Q: What does ML-r2SCAN give for amorphous Fe51P32Nb17 (remark: a learned potential made the glass; the modulus is about 15% above a fully relaxed glass's)?
A: The Young's modulus is 156 GPa.

Q: What does ML-r2SCAN give for BiCsPb (No. 20)?
A: The hole mass is 0.9 mₑ.